- Cr2SiO5 (P-1): ML-HSE estimated band gap 4.21 eV
- NaZr3ZnCu3As7 (P4/n): ML-G0W0 with spin-orbit coupling estimated band gap 0.23 eV
- Ge2SeS (Pm): ML-TASK estimated band gap 0.73 eV
- Sc3Ta17Pt4C6N12 (P4/mmm): ML-GGA-PBEsol modulus of elasticity in shear 164 GPa
- Rb3Ga6H12S4Br (P6_3mc): ML-r²SCAN static dielectric constant κ 6.7
- Mg4AuZn (Pmc2_1): ML-r²SCAN room-temperature resistivity 9.9 micro-ohm cm
- Tm2P4O13 (C2/c), C dopant on an O site (C_O): ML-DD-RSH-CAM (remark: further charges may be stable; 4f levels left out) (1+/0) CTL above the VBM 4.52 eV
- In (I4/mmm), dilute Te solute: ML-r²SCAN impurity solution energy relative to its pure element 0.04 eV
- Be3Cd2Sb10S20 (P4/m), (121) face: ML-r2SCAN+rVV10 E_surf 0.38 J/m²
- La6UO12 (R-3), (11-20) face: ML-r²SCAN ionisation energy 4.12 eV
- amorphous Sb16Si51S33: ML-r²SCAN (remark: a learned potential made the glass) static k value 11.9
- Ag2HgSiTe4 (I-42m), (001) surface: ML-r2SCAN+D4 E_surf 0.28 J/m²
- two-layer PbAs2: ML-r2SCAN+rVV10 (remark: this method failed a lab check) work of separation 0.382 J/m²
- P63/mmc MnSb(10-11) on F-43m SiGe(110): ML-r2SCAN+rVV10 with HSE06 band edges (remark: this method failed a lab check) n-type SBH 0.86 eV
- NaNbSe2(CSe3) (Pmn2_1): ML-HSE estimated band gap 1.44 eV
- NaZnAs (P4/nmm), (001) face: ML-r²SCAN ionisation energy 2.52 eV
- K2F2P2O6·2H2O (P2_1/c): ML-r²SCAN effective mass of holes 25.9 mₑ
- BeCN2 (I-4m2), H in an interstitial position (H_i): an ML model of the study of a defect (r2SCAN, against HSE06's band edges) (remark: further charges may be stable) defect formation energy for a midgap Fermi level, minimized over the allowed atomic chemical potentials 1.94 eV
- Ba2HfTiO6 (Fm-3m), interstitial Na: an ML model of the study of a defect (r2SCAN, against HSE06's band edges, with one trapped carrier's self-interaction removed) (remark: further charges may be stable) defect formation energy for a midgap Fermi level, minimized over the allowed atomic chemical potentials 1.68 eV
- ordered Sc0.125Al0.875N (Pm), native Sc interstitial (Sc_i), at the defect's most favorable μ limit: ML-r2SCAN with HSE06 band edges (remark: further charges may be stable) formation energy (EF = Eg/2) 3.87 eV
- Cs4FeRuO6 (P2/c): ML-r2SCAN+U and HSE06 static dielectric constant κ 12.7
- RhO2 on CdS(10-10): ML-r2SCAN with HSE06 band edges (remark: this method failed a lab check) n-type SBH 0.88 eV
- ordered Mg0.5Zn0.5NiO2 (I222), (301) face: ML-r2SCAN+U ionisation energy 4.88 eV
- CdAl2S4 (I-4): ML-r²SCAN static dielectric constant κ 7.6